Ba3Pd4P4 (C2/m, No. 12)
functional: ML-r²SCAN
room-temperature resistivity: 58 μΩ cm

La9Y3Cu5Sn (Immm, No. 71)
functional: ML-PBEsol with spin–orbit coupling
room-temperature resistivity: 204 μΩ cm